ML-r²SCAN+rVV10 with HSE06 band edges predicts that an AuIn<sub>2</sub>(111) contact to BiOI monolayer (remark: this method failed a lab check) has an electron barrier of -0.44 eV. ML-r2SCAN gives Ir<sub>2</sub>AuSi<sub>4</sub> (space group P-6m2) a phonon-limited resistivity at 300 K of 21.9 μΩ cm. ML-r²SCAN with HSE06 band edges predicts that a magnesium-on-lithium substitution (Mg<sub>Li</sub>) in Li<sub>14</sub>Cd<sub>2</sub>O<sub>9</sub> (space group P-3) (growth conditions most conducive to defect formation) (remark: further charges may be stable) has a formation energy with Fermi level in mid gap of 0.47 eV. an ML model of a learned potential gives amorphous Ta<sub>0.59</sub>Si<sub>0.26</sub>Al<sub>0.1</sub>Ti<sub>0.05</sub>O<sub>2.25</sub> a density of 5.06 g/cm³. ML-r2SCAN gives W<sub>2</sub>GaSi<sub>3</sub> (space group P4mm) a plasma frequency of 3.72 eV. ML-r²SCAN+rVV10 predicts that amorphous Si95Hf5 oxynitride with 55% N (remark: a learned potential made the glass) has a Young's modulus of 173 GPa. ML-r2SCAN predicts that amorphous In<sub>0.58</sub>Ge<sub>0.32</sub>Ga<sub>0.1</sub>O<sub>1.66</sub> (remark: a learned potential made the glass) has a static dielectric constant of 13.2. ML-r²SCAN+rVV10 predicts that Zr<sub>8</sub>P<sub>3</sub>S<sub>9</sub> (space group Pmmm) has a predicted band gap of 0.00 eV. ML-HSE06 gives Ti<sub>4</sub>As<sub>2</sub>O<sub>11</sub> (space group C2/c) a predicted band gap of 3.56 eV. ML-r2SCAN predicts that ZnCu(CN)<sub>4</sub>(100) surface (space group P4<sub>2</sub>/mcm) (from the bulk band edges) has an ionization energy of 7.31 eV. ML-r2SCAN predicts that the interface between PtIn<sub>2</sub> and InAs(100) has an interface energy of 0.90 J/m². ML-r2SCAN predicts that Ac<sub>4</sub>Al<sub>3</sub>CrO<sub>12</sub> (space group I-4) has a shear modulus of 105 GPa.